# Approximate values from a learned model for possibly hypothetical materials

crystal & functional & remark & result \\
\hline
a-Al–Sb–Te–Se (13 at.% Al, 7 at.% Sb, 50 at.% Te and 30 at.% Se) & ML-r2SCAN+D3 & a learned potential made the glass & predicted band gap excluding tail states 1.03 eV \\
amorphous As34Ga9Al16Te29Se12 & ML-HSE06 hybrid DFT & a learned potential made the glass & predicted band gap excluding tail states 1.81 eV \\
a-Al0.41Sr0.31Ti0.28Ox & ML-r2SCAN meta-GGA & a learned potential made the glass & predicted band gap (tail states included) 3.62 eV \\
a-Sb–Se (35 at.% Sb and 65 at.% Se) & ML-HSE06 hybrid DFT & a learned potential made the glass & predicted band gap excluding tail states 1.54 eV \\
amorphous Ge60Sb17Se23 & ML-HSE06 hybrid DFT & a learned potential made the glass & predicted band gap excluding tail states 1.41 eV \\
a-La0.45Al0.42Si0.13Ox & ML-r2SCAN meta-GGA & a learned potential made the glass & predicted band gap (tail states included) 4.22 eV \\
amorphous As79La15Ti6 oxide & ML-r2SCAN meta-GGA & a learned potential made the glass & predicted band gap (tail states included) 3.28 eV \\
amorphous Si69Ta28Sc3 oxide & ML-HSE06 hybrid DFT & a learned potential made the glass & predicted band gap (tail states included) 5.23 eV \\
amorphous As24Se42Te34 & ML-HSE06 hybrid DFT & a learned potential made the glass & predicted band gap excluding tail states 1.63 eV \\
a-Ga–Ge–S (18 at.% Ga, 15 at.% Ge and 67 at.% S) & ML-HSE06 hybrid DFT & a learned potential made the glass & predicted band gap excluding tail states 2.80 eV \\
a-PTaTiOx (P:Ta:Ti = 82:13:5) & ML-r2SCAN meta-GGA & a learned potential made the glass & predicted band gap (tail states included) 3.26 eV \\
a-Ga–Si–Se–S (48 at.% Ga, 10 at.% Si, 33 at.% Se and 9 at.% S) & ML-r2SCAN+D3 & a learned potential made the glass & predicted band gap excluding tail states 1.87 eV \\
a-Al0.51Si0.26Y0.23Ox & ML-r2SCAN meta-GGA & a learned potential made the glass & predicted band gap (tail states included) 4.46 eV \\
amorphous As32Ga10Ge7Se51 & ML-r2SCAN+D3 & a learned potential made the glass & predicted band gap excluding tail states 1.61 eV \\
a-SiAlTaOx (Si:Al:Ta = 89:6:5) & ML-HSE06 hybrid DFT & a learned potential made the glass & predicted band gap (tail states included) 5.77 eV \\
amorphous Sn80Y20 oxynitride with 27% N & ML-HSE06 hybrid DFT & a learned potential made the glass & predicted band gap (tail states included) 2.67 eV \\
amorphous As12Te88 & ML-r2SCAN+D3 & a learned potential made the glass & predicted band gap excluding tail states 0.85 eV \\
amorphous Se75Mg25 oxynitride with 8% N & ML-r2SCAN meta-GGA & a learned potential made the glass & predicted band gap (tail states included) 2.90 eV \\
a-Ge–Si–As–Se–S (15 at.% Ge, 13 at.% Si, 16 at.% As, 38 at.% Se and 18 at.% S) & ML-HSE06 hybrid DFT & a learned potential made the glass & predicted band gap excluding tail states 2.41 eV \\
amorphous Ta40Si35Y25 oxynitride with 23% N & ML-HSE06 hybrid DFT & a learned potential made the glass & predicted band gap (tail states included) 3.84 eV \\
a-Ge–Sb–Se (7 at.% Ge, 43 at.% Sb and 50 at.% Se) & ML-r2SCAN+D3 & a learned potential made the glass & predicted band gap excluding tail states 1.30 eV \\
a-Ga–Ge–Te–Se (12 at.% Ga, 47 at.% Ge, 34 at.% Te and 7 at.% Se) & ML-r2SCAN+D3 & a learned potential made the glass & predicted band gap excluding tail states 1.15 eV \\
a-Si–As–Sb–Se–S (9 at.% Si, 17 at.% As, 11 at.% Sb, 18 at.% Se and 45 at.% S) & ML-HSE06 hybrid DFT & a learned potential made the glass & predicted band gap excluding tail states 2.58 eV \\
a-SiTaAlOx (Si:Ta:Al = 86:7:7) & ML-r2SCAN meta-GGA & a learned potential made the glass & predicted band gap (tail states included) 4.35 eV \\
a-Ge–As–Sb–Te–Se (15 at.% Ge, 19 at.% As, 17 at.% Sb, 8 at.% Te and 41 at.% Se) & ML-r2SCAN+D3 & a learned potential made the glass & predicted band gap excluding tail states 1.39 eV \\
a-Si-Al-O-N (cation ratio Si:Al = 73:27, N/(N+O) = 0.13) & ML-HSE06 hybrid DFT & a learned potential made the glass & predicted band gap (tail states included) 5.10 eV \\
amorphous Se47Ta29Ti24 oxynitride with 24% N & ML-HSE06 hybrid DFT & a learned potential made the glass & predicted band gap (tail states included) 3.09 eV \\
amorphous Si45La28Ta27 oxide & ML-HSE06 hybrid DFT & a learned potential made the glass & predicted band gap (tail states included) 5.32 eV \\
amorphous Sb83Ta11Ti6 oxynitride with 34% N & ML-HSE06 hybrid DFT & a learned potential made the glass & predicted band gap (tail states included) 2.62 eV \\
a-Si-Mg-Ti-O-N (cation ratio Si:Mg:Ti = 66:30:4, N/(N+O) = 0.28) & ML-HSE06 hybrid DFT & a learned potential made the glass & predicted band gap (tail states included) 3.69 eV \\
a-Ge–As–Sb–Te (22 at.% Ge, 11 at.% As, 11 at.% Sb and 56 at.% Te) & ML-r2SCAN+D3 & a learned potential made the glass & predicted band gap excluding tail states 0.98 eV \\
amorphous Ta38Mg39Si19Ti4 oxide & ML-HSE06 hybrid DFT & a learned potential made the glass & predicted band gap (tail states included) 4.86 eV \\